- amorphous Ga15As10Se75: ML-r2SCAN+D3 (remark: a learned potential made the glass) predicted electronic band gap ignoring tail states 1.37 eV
- amorphous Al-Mg-O (cation ratio Al:Mg = 56:44): ML-HSE06 (remark: a learned potential made the glass) predicted E_g (with band tails) 4.78 eV
- amorphous Ge-Al-O (cation ratio Ge:Al = 64:36): ML-r2SCAN (remark: a learned potential made the glass) predicted E_g (with band tails) 3.63 eV
- amorphous aluminum-gallium-antimony-selenium-sulfur (6 at.% Al, 6 at.% Ga, 30 at.% Sb, 7 at.% Se and 51 at.% S): ML-HSE06 (remark: a learned potential made the glass) predicted electronic band gap ignoring tail states 2.21 eV
- amorphous aluminum-germanium-selenium (12 at.% Al, 19 at.% Ge and 69 at.% Se): ML-HSE06 (remark: a learned potential made the glass) predicted electronic band gap ignoring tail states 2.32 eV
- amorphous germanium-silicon-tellurium-selenium (27 at.% Ge, 9 at.% Si, 21 at.% Te and 43 at.% Se): ML-HSE06 (remark: a learned potential made the glass) predicted electronic band gap ignoring tail states 1.81 eV
- melt-quenched amorphous Si₀.₇₁Mg₀.₂₄Ti₀.₀₅O₁.₁₇₃N₀.₃₉₁: ML-r2SCAN (remark: a learned potential made the glass) predicted E_g (with band tails) 2.49 eV
- amorphous Ga26.4Al17.6O36.4N19.6: ML-HSE06 (remark: a learned potential made the glass) predicted E_g (with band tails) 3.37 eV